{"formula": "Tb₅As₄Se", "sg": "I4/m", "xc": "ML-r2SCAN", "bulk resistivity at room temperature [micro-ohm cm]": 19.1}
{"formula": "glassy Ge₂₁S₁₇Se₆₂", "xc": "an ML model of a learned potential", "density [g/cm3]": 3.58}
{"formula": "amorphous Sn40In27Mg23N10 oxide", "xc": "ML-r2SCAN+rVV10", "remark": "a learned potential made the glass", "density [g/cm3]": 5.91}
{"formula": "bilayer CuC₂Te₂O₆F₆", "xc": "ML-r2SCAN+rVV10", "remark": "this method failed a lab check", "work of separation [J/m²]": 0.282}